Surrogate-model predictions

[ML-predicted r2SCAN+rVV10] orthorhombic bismuth oxysulfide (021) covered by rhombohedral PtTe(0001) (remark: this method failed a lab check: work of separation): interface separation energy = 0.39 J/m²
[ML-predicted r2SCAN+rVV10] cubic rubidium telluride (111) covered by fcc palladium(111) (remark: this method failed a lab check: work of separation): interface separation energy = 1.01 J/m²
[ML-predicted r2SCAN+rVV10] cubic barium oxide (100) covered by orthorhombic platinum digermanide (101) (remark: this method failed a lab check: work of separation): interface separation energy = 1.12 J/m²
[ML-predicted r2SCAN+rVV10] Fm-3m HfB12(111) on Pmmn Cu3Al(100): interface separation energy = 4.11 J/m²
[ML-predicted r2SCAN+rVV10] rock-salt potassium fluoride (100) covered by cubic trivanadium silicide (100) (remark: this method failed a lab check: work of separation): interface separation energy = 0.57 J/m²
[ML-predicted r2SCAN+rVV10] hexagonal tungsten diboride (0001) covered by cubic LuMg(100): interface separation energy = 4.32 J/m²
[ML-predicted r2SCAN+rVV10] orthorhombic GeAsSe(001) covered by hexagonal tungsten diboride (0001) (remark: this method failed a lab check: work of separation): interface separation energy = 2.2 J/m²
[ML-predicted r2SCAN+rVV10] Pm-3m TiIr3(110) on R-3m NaInSe2(01-12) (remark: this method failed a lab check: work of separation): interface separation energy = 2.21 J/m²
[ML-predicted r2SCAN+rVV10] Fm-3m Ag(100) on P-6m2 WN(0001): interface separation energy = 3.27 J/m²
[ML-predicted r2SCAN+rVV10] orthorhombic scandium monogermanide (111) covered by cubic TiW(110) [bcc (110)]: interface separation energy = 3.74 J/m²
[ML-predicted r2SCAN+rVV10] rhombohedral SnSb2Te4(0001) covered by cubic strontium selenide (100): interface separation energy = 0.33 J/m²
[ML-predicted r2SCAN+rVV10] monoclinic zinc tungstate (110) covered by tetragonal tantalum dioxide (110) (remark: this method failed a lab check: work of separation): interface separation energy = 2.03 J/m²